amorphous 36.8Ta2O5-49.6TiO2-13.5Lu2O3 (mol%)
functional: ML-r2SCAN with HSE06's shift
remark: a learned potential made the glass; this method failed a lab check
predicted Tauc-plot optical bandgap: 4.36 eV

amorphous 36GeO2-27PbO-26HfO2-11SiO2 (mol%)
functional: ML-r2SCAN with HSE06's shift
remark: a learned potential made the glass; this method failed a lab check
predicted Tauc-plot optical bandgap: 4.30 eV

a-Sr0.86Al0.1Hf0.04O1.01N0.053
functional: ML-r2SCAN with HSE06's shift
remark: a learned potential made the glass; this method failed a lab check
predicted Tauc-plot optical bandgap: 3.36 eV

amorphous Hf39As38Al23 oxide
functional: ML-r2SCAN with HSE06's shift
remark: a learned potential made the glass; this method failed a lab check
predicted Tauc-plot optical bandgap: 5.13 eV

amorphous 92CaO-8ZrO2 (mol%)
functional: ML-r2SCAN with HSE06's shift
remark: a learned potential made the glass; this method failed a lab check
predicted Tauc-plot optical bandgap: 4.50 eV

amorphous 69.7GeO2-12.4Ta2O5-18ZrO2 (mol%)
functional: ML-r2SCAN with HSE06's shift
remark: a learned potential made the glass; this method failed a lab check
predicted Tauc-plot optical bandgap: 5.09 eV

a-Mg0.71Al0.29O0.561N0.39
functional: ML-r2SCAN with HSE06's shift
remark: a learned potential made the glass; this method failed a lab check
predicted Tauc-plot optical bandgap: 3.16 eV

amorphous Ge48Te42Se10
functional: ML-r2SCAN with HSE06's shift
remark: a learned potential made the glass; this method failed a lab check
predicted Tauc-plot optical bandgap: 0.40 eV